# Output of a DFT surrogate for known or invented materials (not first-principles results)

[ML-r2SCAN+rVV10] PbFe2F8 in P-62m: ΔE to next CB = 0.03 eV
[ML-r2SCAN+rVV10] triclinic Sr18H12N4O4 in P-1: ΔE to next CB = 0.15 eV
[ML-r2SCAN+rVV10] orthorhombic Ge7Se8 in Amm2: ΔE to next CB = 0.14 eV
[ML-r2SCAN+rVV10] Pb4SeCl6 in Cm: ΔE to next CB = 0.43 eV
[ML-DFT-r2SCAN] tetragonal HfSb2O6 in P4_2/m: ΔE to next CB = 0.25 eV
[ML-r2SCAN+rVV10] orthorhombic C3H5CsBr2O5 in Pnnm: ΔE to next CB = 0.00 eV
[ML-r2SCAN+rVV10] KAuNpSe3 in Cmcm: ΔE to next CB = 0.00 eV
[ML-DFT-r2SCAN] RbSr2IO6 in Pnnm: ΔE to next CB = 0.52 eV
[ML-r2SCAN+rVV10] C9H13F2NO2 in P21: ΔE to next CB = 0.01 eV
[ML-r2SCAN+rVV10] triclinic C20H8Cl6O6 in P-1: ΔE to next CB = 0.37 eV
[ML-DFT-r2SCAN] tetragonal thorium nitride iodide in P4/nmm: ΔE to next CB = 0.33 eV
[ML-r2SCAN+rVV10] rhombohedral CdIn6F8 in R-3: ΔE to next CB = 0.74 eV
[ML-r2SCAN+U] tetragonal BeCoAlO4 in P4_122: ΔE to next CB = 0.01 eV
[ML-DFT-r2SCAN] TaIrO4 in C2/m: ΔE to next CB = 0.33 eV
[ML-r2SCAN+rVV10] monoclinic ZrI2Cl6 in C2/c: ΔE to next CB = 0.08 eV
[ML-DFT-r2SCAN] tetragonal SrB2C2 in I4/mcm: ΔE to next CB = 2.04 eV